Surrogate-model predictions

Crystal	Theory	Ideal work of separation [J m-2]
HfW2(100) (Fd-3m)/Ga(001) (Cmce) interface	surrogate r2SCAN+rVV10	4.01
MgS(100) (Fm-3m)/ScF3(100) (Pm-3m) interface	surrogate r2SCAN+rVV10	0.52
C(100) (Fd-3m)/TiO2(112) (I4_1/amd) interface	surrogate r2SCAN+rVV10	2.85
IrGe(001) (Pnma)/Nb5Se4(110) (I4/m) interface	surrogate r2SCAN+rVV10	1.55